Estimates, from a fitted model

# ML-estimated fundamental gap [eV]; ML-estimated Debye temperature [K]; ML-estimated linear thermal expansion coefficient [ppm/K]; ML-estimated polycrystalline bulk modulus [GPa]
SnH5CI2.52Br0.48N2 1.69 147 27 10.1
Ni0.67Cu0.33Fe2O4 1.85 501 9 174
Ga0.97Fe0.03N 2.88 616 3.8 200
Sr2LiMn2N3 1.04 378 14 79
monoclinic DyAl3Cd4O10 (Cm) 3.70 403 6.8 149
Sr3V2S8 1.57 258 16 38.9
SbRhSe 0.74 329 9 128
RbZnBi 0.12 159 24 25.0